Machine-learning estimates, not calculations

| Crystal | Theory | Remark | W_sep [J m⁻²] |
|---|---|---|---|
| P63/mmc AuSn(0001) on R-3m B(10-11) | estimated r²SCAN+rVV10 | this method failed a lab check: work of separation | 2.69 |
| Pm-3m AuZn(111) on Im-3m Li(111) | estimated r²SCAN+rVV10 | - | 2.72 |
| monoclinic TaSb2(001) on a tetragonal CuAu(110) substrate | estimated r²SCAN+rVV10 | - | 2.76 |
| hexagonal PrBr3(10-10) on a cubic AlP(111)A substrate | estimated r²SCAN+rVV10 | - | 0.34 |
| P63/mmc TaS2(0001) on Fm-3m Ir(111) | estimated r²SCAN+rVV10 | - | 1.75 |
| cubic RbCl(100) on an orthorhombic Ag2SiO3(001) substrate | estimated r²SCAN+rVV10 | - | 0.57 |
| P63mc InN(11-20) on Immm Rb2PtS2(011) | estimated r²SCAN+rVV10 | - | 0.6 |
| tetragonal MnGa(001) on a hexagonal Co(0001) substrate | estimated r²SCAN+rVV10 | - | 4.56 |
| Fm-3m SnF3(110) on F-43m ZnTe(110) | estimated r²SCAN+rVV10 | - | 0.34 |
| rhombohedral LiPb(01-12) on a cubic NaF(100) substrate | estimated r²SCAN+rVV10 | this method failed a lab check: work of separation | 0.39 |
| Fm-3m Ir2P(100) on Pm-3m SrHg(110) | estimated r²SCAN+rVV10 | - | 2.84 |
| trigonal ZrTe2(0001) on a scheelite-type SrZnF4(112) substrate | estimated r²SCAN+rVV10 | this method failed a lab check: work of separation | 0.29 |
| cubic FeCo(110) on a Heusler Co2MnSn(110) substrate | estimated r²SCAN+rVV10 | - | 4.77 |
| Pm-3m SrTl(111) on F-43m LiZnP(110) | estimated r²SCAN+rVV10 | this method failed a lab check: work of separation | 0.89 |
| cubic ScAs(100) on a rhombohedral LaCuO2(01-12) substrate | estimated r²SCAN+rVV10 | this method failed a lab check: work of separation | 1.25 |
| tetragonal Hf3Te2(001) on a tetragonal YB4(001) substrate | estimated r²SCAN+rVV10 | - | 1.13 |
| I4/mcm CuAl2(101) on Pmc21 AlInN2(100) [wurtzite (11-20)] | estimated r²SCAN+rVV10 | this method failed a lab check: work of separation | 2.28 |
| CuPd(110) on a MgTiO3(0001) substrate | estimated r²SCAN+rVV10 | this method failed a lab check: a work of adhesion's change between two substrates | 0.99 |
| C15 YNi2(111) on a tetragonal Hf3Te2(001) substrate | estimated r²SCAN+rVV10 | - | 1.52 |
| cubic TiIr3(110) on a rhombohedral BaNiF6(11-20) substrate | estimated r²SCAN+rVV10 | this method failed a lab check: work of separation | 2.73 |
| Pb(001) on an Al-terminated V2AlC(0001) substrate | estimated r²SCAN+rVV10 | this method has passed no lab check, and failed one on pairs that react | 1.38 |
| Cmcm CrB(111) on P-3m1 CaZn2P2(0001) | estimated r²SCAN+rVV10 | this method failed a lab check: work of separation | 1.6 |
| P63/mcm Ti5Si3(0001) on Fm-3m PbF2(111) | estimated r²SCAN+rVV10 | this method failed a lab check: work of separation | 2.19 |
| pyrite-type RuTe2(100) on a stannite Cu2CdGeTe4(001) substrate | estimated r²SCAN+rVV10 | - | 0.73 |
| tetragonal CaHI(001) on an orthorhombic Sc2Te3(001) substrate | estimated r²SCAN+rVV10 | - | 0.22 |
| orthorhombic FeSe2(101) on a tetragonal AgIn5Se8(001) substrate | estimated r²SCAN+rVV10 | - | 0.58 |
| Pm-3m HoTl(110) on P63/mmc La(0001) | estimated r²SCAN+rVV10 | - | 1.96 |
| tetragonal Ir3Si(001) on a cubic YMg(100) substrate | estimated r²SCAN+rVV10 | - | 4.73 |
| TiAl(101) on KBr(110) (rock salt structure) | estimated r²SCAN+rVV10 | this method failed a lab check: a work of adhesion's change between two substrates | 0.43 |
| orthorhombic Fe3Al2Si4(010) on a cubic SnF3(110) substrate | estimated r²SCAN+rVV10 | this method failed a lab check: work of separation | 2.09 |
| bcc Na(100) on an orthorhombic GaO2H(100) substrate | estimated r²SCAN+rVV10 | this method failed a lab check: work of separation | 0.63 |
| fcc Al(100) on a hexagonal V2AlC(0001) substrate | estimated r²SCAN+rVV10 | - | 4.17 |